Values estimated by a neural network for known or invented materials (not simulated directly):

According to ML-DFT (r2SCAN), W2HfLi3RaN7 in P63/mmc has an electron effective mass along c of 1.57 m_0.
At the ML-r2SCAN+U level, BiIn3O6 in R-3 shows an electron effective mass along c of 0.68 m_0.